Surrogate-model predictions (not calculations)

crystal	symmetry	functional	estimated VBM–CBM gap [eV]
ZnSn2Al	Fm-3m	ML-r2SCAN	0.00